Surrogate-model predictions

| Compound | Symmetry | Case | Method | Remark | Acceptor ionization energy (0/1-) [eV] |
|---|---|---|---|---|---|
| HfO2 | Pca21 | Al on Hf's site next to Ca on Hf's site | surrogate HSE06 | shallow levels aren't counted | 1.01 |